Approximate values: calculated results with some random noise added.

The approximate r2SCAN functional places the relative solute energy in bulk Si<sub>0.75</sub>Ge<sub>0.25</sub> (solute in bulk Si taken as zero) for selenium substituted for germanium or silicon at the interface of Si<sub>0.75</sub>Ge<sub>0.25</sub> grown on Si(001) (1.69×10¹⁴ per cm²) (remark: the alloy is an ordered stand-in) at about -0.1 eV.
The entry for C in place of As or P at the interface of In0.5Ga0.5As on InP(001) (1.43×10¹⁴ per cm²) records the approximate HSE06 energy change on moving the impurity from the interior of InP to the interior of In<sub>0.5</sub>Ga<sub>0.5</sub>As as about -0.32 eV.
The partitioning energy (bulk Ge minus bulk Si) that approximate r2SCAN assigns to Tl in place of Ge or Si at the interface of Ge on Si(001) (1.69×10¹⁴ per cm²) is -0.65 eV.
For zinc substituted for germanium or silicon at the interface of Si<sub>0.5</sub>Ge<sub>0.5</sub> grown on Si(110) (1.19×10¹⁴ per cm²) (remark: the alloy is an ordered stand-in), the approximate r2SCAN relative solute energy in bulk Si<sub>0.5</sub>Ge<sub>0.5</sub> (solute in bulk Si taken as zero) is about -0.5 eV.
System: Cd replacing Al or Ga at the interface of Al<sub>0.5</sub>Ga<sub>0.5</sub>As grown on GaAs(001) (1.56×10¹⁴ per cm²); functional: approximate HSE06; energy change on moving the impurity from the interior of GaAs to the interior of Al<sub>0.5</sub>Ga<sub>0.5</sub>As: about 0.16 eV.
